1. Ca4Si3Ni2Te8S4 (space group C2/c): ML-DFT (r2SCAN) effective mass of electrons 1.40 m₀
2. GaAs/Al0.1875Ga0.8125As0.75P0.25 heterojunction, coherently strained to (110)-oriented In0.625Al0.375As: ML-HSE06 with spin–orbit coupling (remark: this method failed a lab check) ΔE_v (GaAs relative to Al0.1875Ga0.8125As0.75P0.25) 0.15 eV
3. NiSi2 (110)–1L PdSe2 interface: ML-r2SCAN+rVV10 unrelaxed separation energy per unit area 1.46 J/m2
4. Zn2HgBeO4 (space group I-42m): ML-DFT (r2SCAN) κ_L (avg., isotopically pure, 300 K, r2SCAN-BTE) 5.3 W/(m·K)